Surrogate-model predictions

Ag₃Sn(100) on a Pd₇Se₄(110) substrate
functional: ML-predicted r²SCAN+rVV10
work of separation W_sep: 2.03 J m-2

K₃AuO(110) on a Sr₃GeO(100) substrate
functional: ML-predicted r²SCAN+rVV10
work of separation W_sep: 1.39 J m-2

NbPd₃(001) on an YRh₂(111) substrate
functional: ML-predicted r²SCAN+rVV10
work of separation W_sep: 3.78 J m-2

ZrIr₃(111) on an YB₂(101̄1) substrate
functional: ML-predicted r²SCAN+rVV10
work of separation W_sep: 3.9 J m-2